Surrogate-model predictions

| crystal | space group | system | theory | remark | result |
|---|---|---|---|---|---|
| α-quartz GeO2 | P3121 | complex of Li on the Ge sublattice and an extra Ge atom between lattice sites at nearest-neighbour separation | ML-HSE06 | - | fixed-charge binding energy (q = 0) 5.16 eV |
| 2H-MoS2 | P63/mmc | 1NN complex of B substituting for Mo with the B-on-Mo substitution | ML-estimated HSE06 | shallow levels aren't counted | -2/-3 ionization level above the VBM 1.08 eV |
| zinc-blende ZnS | F-43m | Re substituting for Zn paired with substitutional Ti on the Zn sublattice | estimated HSE06 | shallow levels aren't counted | +1/0 thermodynamic level (from VBM) 2.35 eV |
| m-ZrO2 | - | In at a site normally held by Zr and the K interstitial side by side | ML-estimated HSE06 | - | binding energy of the 0 complex 0.5 eV |
| α-Al2O3 | R-3c | Ta on Al's site next to Ti on Al's site | ML-HSE06 | - | binding energy (positive if they attract) (Ta_Al(0) + Ti_Al(0) → Ta_Al–Ti_Al(0)) 1.16 eV |
| Y2O3 | Ia-3 | migration of interstitial Ti, bixbyite, charge 0 | surrogate r2SCAN | - | long-range migration barrier 1.62 eV |
| germanium | - | Si replacing a Ge atom paired with an extra, interstitial C atom | ML-predicted HSE06 | - | reaction energy gain for Si_Ge(0) + C_i(+1) → Si_Ge–C_i(+1) 0.39 eV |
| wurtzite AlN | P63mc | nearest-neighbor pair of Fe substituting for Al and As at a N site | ML-estimated HSE06 | shallow levels aren't counted | +2/+1 level relative to the VBM 0.68 eV |
| diamond cubic Si | Fd-3m | Te on Si's site next to interstitial Fe | ML-estimated HSE06 | - | binding energy with the Fermi level at the conduction band's bottom 0.43 eV |
| tetragonal rutile SnO2 | - | complex of a single Cl atom replacing O and Si at a site normally held by Sn at nearest-neighbour separation | estimated HSE06 | - | complex binding energy, Cl_O(+2) + Si_Sn(+1) → Cl_O–Si_Sn(+3) 0.34 eV |
| bixbyite In2O3 | - | Ge on the In sublattice directly beside the Cl_i defect | ML-estimated HSE06 | - | pair binding energy at total charge +2 -0.14 eV |
| cubic BN | - | C_N-Li_i complex | ML-estimated HSE06 | - | reaction energy gain for C_N(-1) + Li_i(+1) → C_N–Li_i(0) 1.26 eV |
| hafnon, HfSiO4 | - | P replacing a Si atom beside an Al_Hf substitution | ML-predicted HSE06 | shallow levels aren't counted | thermodynamic 0/-2 level above the valence band 5.95 eV |
| HfZrO4 | Pc | Sb occupying one Zr site and one Y atom in place of a host Hf atom side by side, an ordered alloy | ML-estimated HSE06 | - | binding energy of the neutral pair 3.94 eV |
| SiC | - | vacancy-assisted Zr on C sites (with V_C) with charge -1, 4H | ML-HSE06 | - | diffusion barrier 5.16 eV |
| CaF2 | Fm-3m | substitutional Hf on the Ca sublattice diffusing with a Ca vacancy [0], fluorite-type | ML-r2SCAN | - | migration barrier 2.86 eV |
| monoclinic HfO2 | P21/c | complex of Sr at a Hf site and interstitial Fe | ML-HSE06 | shallow levels aren't counted | transition level above valence band (-1/-2) 4.15 eV |
| monoclinic Ga2O3 | - | Fe substituting for Ga as a nearest neighbour of the F_i defect | estimated HSE06 | - | binding energy for Fe_Ga(0) + F_i(-1) → Fe_Ga–F_i(-1) 0.14 eV |
| wurtzite GaN | - | nearest-neighbour pair of one Mo atom in place of a host Ga atom and a single Ge atom replacing Ga | surrogate HSE06 | - | neutral binding energy 0.06 eV |
| GaP | F-43m | N migration by the vacancy mechanism, zinc-blende, on P's site, paired with a vacancy of P, charge +1 | ML-r2SCAN | - | migration energy 2.78 eV |
| YF3 | Pnma | Pt migration by the interstitial mechanism, orthorhombic, charge +2 | surrogate HSE06 | - | migration enthalpy 2 eV |
| cubic Sc2O3 | Ia-3 | N on the O site beside a F_O substitution | ML-estimated HSE06 | shallow levels aren't counted | (+2/+1) level measured from the valence band maximum 1.69 eV |
| hexagonal La2O3 | P-3m1 | nearest-neighbour pair of the Be-on-La substitution and Se at a site normally held by O | ML-estimated HSE06 | shallow levels aren't counted | thermodynamic -1/-3 level above the valence band 5.09 eV |
| wurtzite ZnO | P63mc | C_Zn-V_O pair | ML-estimated HSE06 | - | binding energy when E_F lies at the conduction band's bottom 0.91 eV |